Learned estimates of DFT results for possibly hypothetical materials (not first-principles results)

Calculations on BaSrCaBr6 (P-31c) with ML-r2SCAN+SOC yield a spin-splitting coefficient α$_{CB}$ of 0.0000 eV Å. Calculations on CsRbNaTlF6 (F-43m) with ML-r2SCAN+SOC yield a spin-splitting coefficient α$_{CB}$ of 0.0003 eV Å. Calculations on AgRhF$_4$ (Cmmm) with ML-r2SCAN+SOC yield a spin-splitting coefficient α$_{CB}$ of 0.0000 eV Å. With ML-r2SCAN+SOC, we obtain for BaCd$_2$AsP (P3m1) a spin-splitting coefficient α$_{CB}$ of 0.1021 eV Å. With ML-r2SCAN+SOC, we obtain for CsPO$_3$ (P2$_1$/c) a spin-splitting coefficient α$_{CB}$ of 0.0000 eV Å. Calculations on RbNaIn2H6 (R3) with ML-r2SCAN+SOC yield a spin-splitting coefficient α$_{CB}$ of 0.1749 eV Å. Calculations on ZnZrO$_3$ (Pnma) with ML-r2SCAN+SOC yield a spin-splitting coefficient α$_{CB}$ of 0.0000 eV Å. Calculations on F6 Rh1 Y1 (Fm$\bar{3}$m) with ML-r2SCAN+SOC yield a spin-splitting coefficient α$_{CB}$ of 0.0000 eV Å.